Approximate values from a learned model for real and hypothetical materials (not first-principles results)

ML-r2SCAN+rVV10 gives the LiCP2H3 bilayer (remark: this method failed a lab check) a work of adhesion (W_ad) of 0.22 J/m². ML-DFT (r2SCAN) predicts that Zr3Ag (Cmcm, No. 63) has an E_form of 0.0 eV per atom. ML-RPBE predicts that a (3 1 0)-oriented surface of Cu4In (I4/m, No. 87) has a ΔE_H (RPBE) of -0.1 eV. ML-DFT (r2SCAN) gives a (1 1 0)-oriented surface of cation-ordered orthorhombic ZnTiN2 (from the bulk band edges) an IP of 5.1 eV.